At the ML-r2SCAN+rVV10 level, TlAsS4 (I-4) shows a shear modulus of 11 GPa. According to an ML model of a dielectric-dependent hybrid+SOC, KTa0.75Nb0.25O3/SrSn0.25Ti0.75O3 on Ba0.5Sr0.5TiO3(001) (remark: this method failed a lab check) has an electron barrier from the first layer into the second of 0.4 eV. At the ML-DFT-HSE06 level, N on Se's site in In3AsSe3 (Cm) (remark: further charges may be stable) shows a transition level above valence band (0/-1) of 0.3 eV. At the ML-HSE06 on a learned potential's paths level, strontium diffusing interstitially in CaFe2O4-type strontium yttrium oxide (ion charge: 2, path: the easiest) shows a migration barrier of 1.2 eV. At the ML-r2SCAN with HSE06's shift level, a-Zr₀.₉₁Ba₀.₀₉Ox (remark: a learned potential made the glass; this method failed a lab check) shows a predicted Tauc gap of 5.1 eV. At the ML-DFT-HSE06 level, Rb2SrCd2S4 (C2/m) shows a predicted band gap of 2.8 eV. At the ML-DFT-r2SCAN level, a dilute Ag solute in Pd (Im-3m) shows a heat of solution from its element of 0.0 eV. According to an ML model of a dielectric-dependent hybrid+SOC, Ba0.5Sr0.5TiO3/KNbO3 on SrTiO3(001) (remark: this method failed a lab check) has a hole barrier from the first layer into the second of 0.3 eV. At the ML-r2SCAN with HSE06's shift level, amorphous Si39Al33Sc28 oxide (remark: a learned potential made the glass; this method failed a lab check) shows a predicted Tauc gap of 6.0 eV. According to ML-r2SCAN+rVV10, the Hf₃RuPd₂(110) surface (P4/mmm, #123) has a work function of 4.2 eV. According to ML-r2SCAN+rVV10, Si6H9BrN2O6As2 (P-1) has a predicted band gap of 3.4 eV. According to ML-r2SCAN+rVV10 with HSE06 band edges, rhombohedral RbErS₂ (101̄1)/tetragonal SnO₂ (101), lattice match 2 (remark: 4f levels left out) has a valence offset (film less substrate) of 2.0 eV. According to ML-DFT-r2SCAN, Sr₈Si₂Ru₉Pt₆ (Cmce, #64) has a plasma frequency of 2.1 eV. At the ML-DFT-r2SCAN level, the CoZr/a-SiO₂ interface (remark: a learned potential made the glass) shows a unrelaxed work of separation of 2.2 J/m². At the ML-r2SCAN+rVV10 level, the Ag (110)–1L-WSi₂N₄ interface shows a unrelaxed work of separation of 0.4 J/m². According to ML-DFT-HSE06, V on Sn's site in Zn2SnSe4 (I-4) (remark: further charges may be stable) has a transition level above valence band (0/-1) of 0.7 eV.